ML estimates for materials that may not exist

We ran ML-r2SCAN with HSE06 band edges on the interface between ScAg and CdTe(001) (remark: this method failed a lab check) and found that its electron injection barrier is 0.16 eV.
We ran ML-r2SCAN with HSE06 band edges on the interface between Y<sub>5</sub>Si<sub>3</sub> and diamond(110) (remark: this method failed a lab check) and found that its electron injection barrier is 4.15 eV.
When the interface between Hf<sub>5</sub>Si<sub>3</sub> and c-BN(110) is calculated with ML-r2SCAN with HSE06 band edges (remark: this method failed a lab check), the electron injection barrier is 3.03 eV.
We ran ML-r2SCAN with HSE06 band edges on CuAl on AlGaSb2(001) (remark: this method failed a lab check) and found that its electron injection barrier is 0.41 eV.
We ran ML-r2SCAN with HSE06 band edges on the interface between FeCo<sub>2</sub>Ga and Si(001), with segregated W (remark: this method failed a lab check) and found that its electron injection barrier is 0.52 eV.
We ran ML-r2SCAN with HSE06 band edges on the interface between HfSn and β-Ga<sub>2</sub>O<sub>3</sub>(001) (remark: this method failed a lab check) and found that its electron injection barrier is -0.07 eV.
When the interface between YRh and ZnTe(001) is calculated with ML-r2SCAN with HSE06 band edges (remark: this method failed a lab check), the electron injection barrier is 0.76 eV.
We ran ML-r2SCAN with HSE06 band edges on Co2B on Ge(001) (remark: this method failed a lab check) and found that its electron injection barrier is 0.58 eV.